Output of a DFT surrogate for materials that may not exist:

With ML-DFT-r2SCAN, we obtain for CrRh5Al4 (#123) an interband imaginary permittivity ε″ at 1.5 eV of 26. Calculations on Ca2CuGe4Pd (#164) with ML-DFT-r2SCAN yield a Young modulus of 84 GPa. With ML-DFT-r2SCAN, we obtain for Hg2Au9Sb (#8) a 700–1350 nm absorption cross section per volume of a sphere in water in the small-particle limit of 3.0 μm²/μm³. Calculations on InPt2Ga4 (R-3m) with ML-DFT-r2SCAN yield a formation energy with SOC of -0.5 eV/atom. With ML-DFT-r2SCAN, we obtain for TaMoAs2 (#164) a visible light transmission (VLT) through a 10 nm film of 22 %. Calculations on a Li substitutional on Sr in SrAgP (#194) (at the chemical potential limit most favorable to the defect) with ML-r2SCAN with HSE06 band edges (remark: further charges may be stable) yield a formation energy at the VBM for charge state -1 of 0.5 eV. Calculations on Mo2OsB2 (#58) with ML-DFT-r2SCAN yield a minimum unscreened plasma frequency of 3.0 eV. Calculations on ErPtIn (P-62m) with ML-DFT-r2SCAN yield a minimum reflectance of the dip of 43 %.